Calculated results with some random noise added

Q: What does approximate HSE06 hybrid DFT give for a C-for-O substitution paired with a Zr-for-Hf substitution in m-HfO₂ (remark: C_O–Zr_Hf(+6) has rearranged away from the named sites; C_O–Zr_Hf(+6) may not be converged)?
A: The (6+/4+) transition level above the valence band is 1.85 eV.

Q: What does approximate HSE06 hybrid DFT give for a F-for-O substitution paired with a Mg-for-Ga substitution in beta-Ga₂O₃?
A: The (+/0) donor level below the conduction band is 3.5 eV.

Q: What does approximate HSE06 hybrid DFT give for a Ga-for-Mg substitution paired with a Mg monovacancy in B1 MgO?
A: The (+/0) donor level above the valence band is 0.35 eV.

Task: estimate the approximate HSE06 hybrid DFT result for Ge on Si's site next to N on Si's site in diamond cubic Si in Fd-3m.
Answer: pairing energy for Ge_Si⁰ + N_Si⁻ → (Ge_Si-N_Si)⁻ (> 0 is attractive) 0.18 eV